Machine-learning estimates, not calculations

| Crystal | Functional | Remark | Result |
|---|---|---|---|
| Pm-3m VTc(111) on a P4/nmm ZrS(001) substrate | ML-predicted r2SCAN+rVV10 | - | separation work 2.8 J/m^2 |
| Fm-3m ScS(100) on a Pm-3n Mo3Ge(100) substrate | ML-predicted r2SCAN+rVV10 | - | separation work 2 J/m^2 |
| Fm-3m NiO(100) on an I4/mmm SrO2(001) substrate | ML-predicted r2SCAN+rVV10 | - | separation work 0.8 J/m^2 |
| Pm-3n Mo3Ge(110) on a R3m CsGeI3(11-20) substrate | ML-predicted r2SCAN+rVV10 | this method failed a lab check: work of separation | separation work 2 J/m^2 |
| I41/a BaWO4(001) on a Pnma SrZrO3(101) substrate | ML-predicted r2SCAN+rVV10 | - | separation work 1.3 J/m^2 |
| Pnma Sr2Ge(100) on a P41212 SiO2(001) substrate | ML-predicted r2SCAN+rVV10 | - | separation work 3 J/m^2 |
| P63/mmc Ti2AlN(0001) on a Fd-3m LuRh2(110) substrate | ML-predicted r2SCAN+rVV10 | - | separation work 4.9 J/m^2 |
| Pm-3m NdZn(110) on a C2/m BaBiO3(10-1) substrate | ML-predicted r2SCAN+rVV10 | this method failed a lab check: work of separation | separation work 3.4 J/m^2 |
| Fd-3m MgCu2(110) on Fm-3m Pt(100) | ML-predicted r2SCAN+rVV10 | - | separation work 4.3 J/m^2 |
| Pnma Ru2Si(001) on Pnma Sr2Sn(001) | ML-predicted r2SCAN+rVV10 | this method failed a lab check: work of separation | separation work 2 J/m^2 |
| P-4m2 Ga2AsP(001) [zincblende (100)] on a R-3 La4Ti3O12(10-14) substrate | ML-predicted r2SCAN+rVV10 | - | separation work 1.4 J/m^2 |
| P63/mmc AuSn(10-11) on P6/mmm ZrB2(10-11) | ML-predicted r2SCAN+rVV10 | - | separation work 2.3 J/m^2 |
| Fm-3m Pt(110) on a Pm-3m NbIr3(100) substrate | ML-predicted r2SCAN+rVV10 | - | separation work 5.3 J/m^2 |
| P63/mmc PtSn(10-11) on a P-3m1 SiTe2(10-10) substrate | ML-predicted r2SCAN+rVV10 | - | separation work 1.6 J/m^2 |
| P63/mmc V2AlC(0001) on a P63/mcm Y5Ge3(0001) substrate | ML-predicted r2SCAN+rVV10 | - | separation work 3.3 J/m^2 |
| Ir(001)/Ti2N(101) (anti-rutile structure) | ML-predicted r2SCAN+rVV10 | this method has passed no lab check, and failed one on pairs that react | ideal work of separation (W_sep) 4.6 J/m^2 |
| Fm-3m ThN(111) on Fd-3m NdMg2(111) | ML-predicted r2SCAN+rVV10 | - | separation work 2.7 J/m^2 |
| Cu3Au(111)/LaGaO3(010) (orthorhombic perovskite structure) | ML-predicted r2SCAN+rVV10 | this method failed a lab check: a work of adhesion's change between two substrates | ideal work of separation (W_sep) 1.7 J/m^2 |
| Cmcm LaRh(010) on Fdd2 Y3Ge5(001) | ML-predicted r2SCAN+rVV10 | - | separation work 2 J/m^2 |
| Pnma FeB(001) on a Pm-3m PaIr3(100) substrate | ML-predicted r2SCAN+rVV10 | - | separation work 4.7 J/m^2 |
| Pnma Pt3Ge2(100) on a P-3m1 Co2AlSi2(0001) substrate | ML-predicted r2SCAN+rVV10 | - | separation work 3.4 J/m^2 |
| Pnma MoO3(100) on I4/mmm Tb2O2Te(102) | ML-predicted r2SCAN+rVV10 | - | separation work 1.1 J/m^2 |
| I41md NbAs(101) on a P63/mmc Nb2GaC(0001) substrate | ML-predicted r2SCAN+rVV10 | - | separation work 4 J/m^2 |
| I4/mcm Cr5B3(101) on a P63/mmc Pm(0001) substrate | ML-predicted r2SCAN+rVV10 | - | separation work 3.8 J/m^2 |